# Properties predicted by machine learning (not first-principles results)

With ML-r²SCAN, we obtain for MgAg deposited on silicon (110) an interface energy of 0.89 J/m².